- Fe4Ru8C2N (space group P4mm): ML-DFT (PBEsol) shear modulus G 154 GPa
- Ag2 Cd1 Ge1 Se2 Te2 (space group C2): ML-DFT (r2SCAN) shear modulus G 14 GPa
- Cu1 O7 Pb1 V2 (space group P2<sub>1</sub>/c): ML-DFT (PBEsol) shear modulus G 31 GPa
- Bi1 Ru1 S1 (space group P2<sub>1</sub>/c): ML-DFT (r2SCAN) shear modulus G 80 GPa
- Ag2 As1 Cs1 O4 (space group I222): ML-r²SCAN+rVV10 shear modulus G 15 GPa
- Li14 Mn1 N6 Ni3 (space group P31m): ML-DFT (r2SCAN) shear modulus G 40 GPa
- Ir1 La1 Pd1 Zr2 (space group P4/nmm): ML-DFT (r2SCAN) shear modulus G 25 GPa
- Be1 Hg1 P4 Zr2 (space group I-4): ML-r²SCAN+rVV10 shear modulus G 28 GPa
- B1 C2 P1 (space group I-42d): ML-DFT (r2SCAN) shear modulus G 249 GPa
- Ag2 Au3 Ge15 Mg3 Pd2 (space group P-4): ML-DFT (r2SCAN) shear modulus G 23 GPa
- NiPTe3 (space group C2/m): ML-DFT (r2SCAN) shear modulus G 14 GPa
- Ag3 Br6 Na2 Rb1 (space group C2): ML-r²SCAN+rVV10 shear modulus G 8 GPa
- Al1 Be1 Li1 S4 Zn1 (space group I-4): ML-DFT (r2SCAN) shear modulus G 36 GPa
- Li2Tl2GeS4 (space group C222): ML-r²SCAN+rVV10 shear modulus G 12 GPa
- As1 Ca1 Li4 P10 (space group P-1): ML-DFT (r2SCAN) shear modulus G 20 GPa
- Hf2N2Se (space group P63/mmc): ML-DFT (r2SCAN) shear modulus G 84 GPa